Estimated by a model fitted to DFT

formula	theory	remark	work of separation [J/m²]
CsCl-type YbPd (110) with a monoclinic MoO$_{2}$ (100) overlayer	surrogate r²SCAN+rVV10	-	1.91
cubic Ta$_{3}$Al$_{2}$C (110) with a cubic DyH$_{2}$ (111) overlayer	surrogate r²SCAN+rVV10	-	2.29
Ca (111)/BN (0001) (layered boron nitride structure)	surrogate r²SCAN+rVV10	this method failed its lab check	0.18
bcc Nb (110) with a bcc Mo (110) overlayer	surrogate r²SCAN+rVV10	-	5.02
hexagonal TaS$_{2}$ (0001) with a hexagonal Ni$_{3}$N (10$\bar{1}$1) overlayer	surrogate r²SCAN+rVV10	-	2.39
B2 ErMg (100) with a β-Mo$_{2}$N (001) overlayer	surrogate r²SCAN+rVV10	-	3.08
cubic FeNi$_{3}$ (100) with a FeB-type ZrGe (010) overlayer	surrogate r²SCAN+rVV10	-	3.94
cubic SrO (100) with a cubic Cs$_{2}$SnCl$_{6}$ (111) overlayer	surrogate r²SCAN+rVV10	-	0.36